Estimated by a model fitted to DFT

According to ML-HSE06, the Li–F complex (Liᵢ–Fᵢ) in monoclinic HfO₂ has an E_bind for (Fᵢ-Liᵢ)[2−] from Fᵢ[1−] + Liᵢ[1−] (energy cost of separating the pair) of 0.16 eV.